Machine-learning estimates (not first-principles results)

ML-r²SCAN with HSE06 band edges run on Er2Zr5CdP6O29 (Cmcm), interstitial Er (remark: further charges may be stable; 4f levels left out) finished: (+/0) charge transition level above the VBM = 5.25 eV
ML-HSE run on Ca3In2As4 (C2/c), As vacancy (remark: further charges may be stable) finished: (+/0) charge transition level above the VBM = 0.54 eV
ML-HSE run on InFe3P4 (P-43m), P on Fe's site (remark: further charges may be stable) finished: (+/0) charge transition level above the VBM = 0.92 eV
ML-r²SCAN+rVV10 with HSE06 band edges run on MgInAsS (R3m), substitutional vanadium on the Mg site (remark: further charges may be stable) finished: (+/0) charge transition level above the VBM = 0.57 eV
ML-r²SCAN with HSE06 band edges run on YAl7N8 (Cm), S on N's site (remark: further charges may be stable) finished: (+/0) charge transition level above the VBM = 4.25 eV
ML-HSE run on Mg2Si2AsP3 (C2), O on As's site (remark: further charges may be stable) finished: (+/0) charge transition level above the VBM = 1.05 eV
ML-HSE run on V₂WO₈ (Cm), antisite W on the vanadium sublattice (W_V) (remark: further charges may be stable) finished: (+/0) charge transition level above the VBM = 2.39 eV
ML-HSE run on tetragonal double perovskite Sr₂GaSbO₆, vacant Ga site (VGa) (remark: further charges may be stable) finished: (+/0) charge transition level above the VBM = 1.16 eV
ML-HSE run on AgSbS₂ (I-42d), substitutional Sr on the Ag site (SrAg) (remark: further charges may be stable) finished: (+/0) charge transition level above the VBM = 1.62 eV
ML-DD-RSH-CAM run on CsNaZn2P2 (P-3m1), P on Cs's site (remark: further charges may be stable) finished: (+/0) charge transition level above the VBM = 0.46 eV
ML-HSE run on Ca₂HfO₄ (Pnma), interstitial O (Oᵢ) (remark: further charges may be stable) finished: (+/0) charge transition level above the VBM = 0.70 eV
ML-HSE run on MoSe₂ (R3m), substitutional F on the Se site (FSe) (remark: further charges may be stable) finished: (+/0) charge transition level above the VBM = 0.67 eV
ML-HSE run on La3YO6 (R-3), Zr on Y's site (remark: further charges may be stable) finished: (+/0) charge transition level above the VBM = 5.05 eV
ML-r²SCAN with HSE06 band edges run on AcScIrO6 (P312), F on O's site (remark: further charges may be stable) finished: (+/0) charge transition level above the VBM = 1.48 eV
ML-r²SCAN with HSE06 band edges run on ordered In₀.₅Ga₀.₅P (R3m), substitutional Si on the Ga site (SiGa) (remark: further charges may be stable) finished: (+/0) charge transition level above the VBM = 1.49 eV
ML-HSE run on Ba₆Ge₂N (P2₁/c), substitutional As on the Ge site (AsGe) (remark: further charges may be stable) finished: (+/0) charge transition level above the VBM = 0.45 eV